Machine-learning estimates, not calculations

[estimated HSE06] 4H-SiC, complex formed by Ga incorporated on the Si sublattice and Sn incorporated on the C sublattice: Eb (neutral defects, positive if bound) = 1.21 eV
[surrogate HSE06] tetragonal ZrSiO₄ (space group I4₁/amd), complex formed by Ca incorporated on the Zr sublattice and In incorporated on the Zr sublattice: Eb (Ca_Zr⁰ + In_Zr⁻ → (Ca_Zr–In_Zr)⁻, positive if bound) = 0.23 eV